# Estimates from a network trained on simulations for known or invented materials (not calculations)

| Crystal | Symmetry | Functional | Shear modulus μ [GPa] |
|---|---|---|---|
| Ba2MgAg3As4 | P-4m2, #115 | ML-r2SCAN+rVV10 | 30.7 |
| Mo2GeAs | P-6m2 | ML-r2SCAN | 108 |
| C14H12N4PbS2 | Pc, #7 | ML-r2SCAN+rVV10 | 5.9 |
| Sr2NiPtO6 | P21/c | ML-r2SCAN+U | 50 |